Estimates, from a fitted model

Each compound, then its ML-estimated band gap [eV]
Ge1 Rb1 S5 Ta1 1.83
Ga0.8In0.2Se 1.87
ordered Mg0.5Cd0.5Se 2.80
Bi5 Ca6 O22 P3 Pd1 2.53
Ag2 K2 S4 Ti1 2.29
Fm-3m Sn1.0197Si0.0103Te 0.22
PAsPt3O8 2.44
H3 Li5 S10 W2 2.85
Ag2 Te2 Zn1 (Ibam) 1.09
F2 Ge4 O9 Pb2 4.10
Br1 Na1 Ni1 O6 (P312) 1.83
Zr0.8Hf0.2S2 1.71
Zn0.03Cd0.97Se 1.75
Ni1 S8 V4 0.21
As1 La1 Se1 0.77
SrPd(IO3)4 1.91